## cubic GeTe(110) deposited on orthorhombic SrHfO<sub>3</sub>(010)
ML-r2SCAN+rVV10 results
remark: this method failed a lab check
work of interfacial separation: 0.70 J/m^2

## Mg<sub>2</sub>MnVO<sub>6</sub> (space group P1), (10-1) facet, from the bulk band edges
ML-HSE06 results
IP: 6.66 eV